Estimates for ideal, clean interfaces

Task: estimate the surrogate r2SCAN+rVV10 result for an orthorhombic CaNb$_2$O$_6$(010)/tetragonal MgF$_2$(100) junction.
Answer: work of interfacial separation 0.9 J/m2

Task: estimate the surrogate r2SCAN+rVV10 result for a hexagonal MoN(10$\bar{1}$0)/tetragonal InGaP$_2$(001) [zincblende (100)] junction (remark: this method failed a lab check: work of separation).
Answer: work of interfacial separation 1.4 J/m2

Task: estimate the surrogate r2SCAN+rVV10 result for Pm-3m TiRu(111) on P42/nmc ZrO2(101) (remark: this method failed a lab check: work of separation).
Answer: work of interfacial separation 2.2 J/m2

Task: estimate the surrogate r2SCAN+rVV10 result for an orthorhombic BaCu$_4$S$_3$(010)/hexagonal YSF(0001) junction.
Answer: work of interfacial separation 0.8 J/m2

Q: What does surrogate r2SCAN+rVV10 give for a hexagonal GaS(0001)/hexagonal BeO(0001)A junction?
A: The work of interfacial separation is 0.3 J/m2.

Task: estimate the surrogate r2SCAN+rVV10 result for P-6m2 TaN(10-11) on P42/mnm TaO2(100).
Answer: work of interfacial separation 2.7 J/m2

Q: What does surrogate r2SCAN+rVV10 give for a hexagonal Pd$_2$Si(11$\bar{2}$1)/tetragonal Mo$_5$Ge$_3$(101) junction?
A: The work of interfacial separation is 3.4 J/m2.

Q: What does surrogate r2SCAN+rVV10 give for a cubic Mo$_3$Si(110)/cubic Li$_2$S(110) junction (remark: this method failed a lab check: work of separation)?
A: The work of interfacial separation is 1.7 J/m2.